The numbers that follow are not calculations or measurements: all are machine-learned estimates of what the specified method would give. Some random noise has been added.

Estimated HSE06 | the 1NN complex of F at a site normally held by O with interstitial Nb in polar orthorhombic HfO2 | neutral binding energy (referenced to the two isolated neutral defects, positive if pairing is favoured) | -0.3 eV
The estimated HSE06 result for the pairwise binding energy of the Ta interstitial and Zn at an interstitial site side by side in SiGe (remark: all defects neutral) is 0.7 eV.
For the interface between Rh(111) and olivine-type BeAl2O4(100) containing H at 10.4 atoms per nm² (remark: this method failed a lab check: a work of adhesion's change between two substrates), estimated r2SCAN+rVV10 gives the relaxed separation energy per unit area as 1.36 J/m2.
For the interface between Rh(111) and FeB-type TiSi(110) containing 9.0e14 Ti atoms per square centimetre (remark: not checked against measurements), the relaxed separation work expected from estimated r2SCAN is 3.0 J/m².
With estimated r2SCAN, the relaxed work of adhesion for a layer of NiAl(110) on a substrate of orthorhombic perovskite-type LaScO3(100) with an amount of S equivalent to 0.44 ML sandwiched between them (remark: not checked against measurements) is 0.57 J/m2.
Evaluating the interfacial segregation energy (energy at the preferred interface site, taking the semiconductor interior as zero) for the amorphous SiO2/Si(001) interface with a single Au interstitial (remark: an idealized interface; a learned potential made the glass) with estimated r2SCAN gives -0.6 eV.
For the neutral-pair binding energy of a complex of the Hf-on-Si substitution and substitutional W on the Si site at nearest-neighbour separation in Si, estimated HSE06 yields about 2.34 eV.
If estimated r2SCAN is used for the Sr(111)/ζ-Fe2N-type V2C(111) stack with an amount of S equivalent to 0.38 ML between the layers (remark: not checked against measurements), the resulting relaxed work of adhesion is about 1.5 J/m2.
What does estimated r2SCAN give for the segregation energy (energy change on moving the dopant from inside the semiconductor to its most stable interface site) of one Sn atom in place of a host Si atom at the interface of ScB12 on Si(001) (remark: an idealized interface)? -0.8 eV.
Using estimated r2SCAN+rVV10, we find that the work of separation (relaxed, with the impurity staying on whichever surface gives the lower energy) for In(101) in contact with TeO2(101) (paratellurite structure) across an interface containing a sheet density of 8.1e14 S atoms per cm² (remark: this method failed a lab check: a work of adhesion's change between two substrates) is 0.6 J/m².
